Estimates for ideal, clean interfaces

cubic ScAl₃(100) on hexagonal CuScO₂(112̄0) | estimated r2SCAN+rVV10 (remark: this method failed a lab check: work of separation) | ideal work of separation (W_sep) 1.57 J/m²
I4/mmm Ba4As2O(001) on F-43m ZnS(110) | estimated r2SCAN+rVV10 | ideal work of separation (W_sep) 1.05 J/m²
P4/mbm KAlF4(001) on C2/c BiVO4(010) | estimated r2SCAN+rVV10 | ideal work of separation (W_sep) 0.27 J/m²
film of V(110) on rutile-structured MgF₂(100) | estimated r2SCAN+rVV10 (remark: this method failed a lab check: a work of adhesion's change between two substrates) | separation work 0.81 J/m²